C12H10N4O3 [P-1] was studied in ML-r2SCAN+rVV10, where its estimated bandgap equals 2.09 eV.
monoclinic TlFeO(SeO3) [P2_1/c] was studied in ML-r2SCAN+U+rVV10, where its estimated bandgap equals 2.25 eV.
Within ML-r2SCAN+rVV10, Mg2ZrSn [P4/mmm] is found to have an estimated bandgap of 0.00 eV.
Within ML-r2SCAN+rVV10, trigonal Sr4GaAs2P2Au [P3m1] is found to have an estimated bandgap of 0.06 eV.
orthorhombic KZnMoF6 [Imma] was studied in ML-r2SCAN+U, where its estimated bandgap equals 3.71 eV.
Hf3TiO8 [C2] was studied in ML-DFT (r2SCAN), where its estimated bandgap equals 3.53 eV.
Within ML-DFT (r2SCAN), tetragonal ZnCu2AgAu2Se4S4 [I-4m2] is found to have an estimated bandgap of 0.00 eV.
tetragonal ErFe4AgGe2S10 [P-42m] was studied in ML-DFT (r2SCAN) (remark: 4f levels left out), where its estimated bandgap equals 0.58 eV.